1. a-HfO2 with a largely disordered W3La overlayer: ML-r2SCAN (remark: a learned potential made the glass) unrelaxed W_sep 3.47 J m⁻²
2. a-HfO2 with a HfSi overlayer, with 2 interfacial O atoms per nm²: ML-r2SCAN (remark: a learned potential made the glass) unrelaxed W_sep 3.23 J m⁻²